# Predictions of a model fitted to DFT for possibly hypothetical materials

Crystal, Space group, Functional, Remark, Result
CaB2O4, #15, ML-LDA, without LO-TO splitting, ω_max(Γ) 1315 cm⁻¹
diamond-type C (111) with a Rh (001) overlayer, -, ML-r²SCAN+rVV10 with HSE06 band edges, -, electron Schottky barrier 4.04 eV
HfC (110) with a TiN (001) overlayer, -, ML-r²SCAN+rVV10, this method failed a lab check, W_sep 2.92 J/m2
Mg8Ir2Ga, C2/m, ML-r2SCAN, -, predicted energy gap 0.00 eV
YSe on Si(001), -, ML-r²SCAN with HSE06 band edges, this method failed a lab check, electron Schottky barrier 0.47 eV
LiMgAg6, Fm-3m, ML-r2SCAN, -, bulk modulus B 82 GPa
Y5Si3/AlGaAs2 (110) interface, -, ML-r²SCAN with HSE06 band edges, this method failed a lab check, electron Schottky barrier 0.66 eV
KSc3S4, R-3m, ML-HSE06, -, predicted energy gap 0.00 eV